Predictions of a model fitted to DFT for possibly hypothetical materials:

We ran ML-r2SCAN+rVV10 with HSE06 band edges on monolayer BiOCl on Sc(10-10) (remark: this method failed a lab check) and found that its Schottky barrier height for electrons is 0.46 eV.
When the (01-18) Y4AsTe3 surface (R-3m) is calculated with ML-RPBE, the energy of hydrogen adsorption with the revised Perdew–Burke–Ernzerhof (RPBE) functional is 0.04 eV.
We ran ML-r2SCAN on HfTi4Ir (Cm) and found that its predicted band gap is 0.00 eV.
When a Ti-on-Ir substitution in Be2IrO4 (I-42d) is calculated with ML-r2SCAN with HSE06 band edges (remark: further charges may be stable), the (+1/0) donor level above the valence band is 0.56 eV.
When MoIr on 3C-SiC(001) is calculated with ML-r2SCAN, the interface energy E_int is 1.86 J m⁻².
When a Ge antisite on the Mg site in Ag2MgGeTe4 (I-42m) is calculated with ML-r2SCAN+rVV10 with HSE06 band edges (remark: further charges may be stable), the (+1/0) donor level above the valence band is 0.22 eV.
We ran ML-HSE06 with spin–orbit coupling on the In0.0625Al0.5Ga0.4375As/Ge heterojunction, pseudomorphic on Cd0.625Mg0.375S(110) (remark: this method failed a lab check) and found that its valence band lineup (first layer measured from the second layer) is -0.92 eV.
When Si0.66Al0.34O1.57N0.17 glass is calculated with ML-r2SCAN (remark: a learned potential made the glass), the predicted bandgap with tail states is 4.06 eV.
We ran ML-r2SCAN on Y3Ta on amorphous HfO2 (remark: a learned potential made the glass; this method failed a lab check) and found that its gate electrode EWF is 3.29 eV.
When CaMg3Ga2AgAu2 (I4mm) is calculated with ML-r2SCAN, the shear modulus μ is 25.8 GPa.
We ran ML-r2SCAN+rVV10 on the (0001) PbCNO4 surface (P-3c1) (from the bulk band edges) and found that its VBM depth below vacuum is 6.43 eV.
When Au2Pb on AlAs(110) is calculated with ML-r2SCAN, the interface energy E_int is 0.61 J m⁻².
When a neutral Te vacancy in TmBiTe3 (R3m) (Te-rich) is calculated with ML-r2SCAN+rVV10, the E_f is 2.13 eV.
We ran an ML model of the study of adsorption in HSE06+D4 (starting from r2SCAN's structures) on the (211) Hf5Ga7 surface (P4/m) and found that its HSE06-D4 E_ad of H is -1.01 eV.
When Na2Cu3Hg10Pd3 (Amm2) is calculated with ML-r2SCAN, the bulk modulus B is 62 GPa.
We ran ML-r2SCAN+U on NbFeSO6 (R-3m) and found that its shear modulus μ is 43.4 GPa.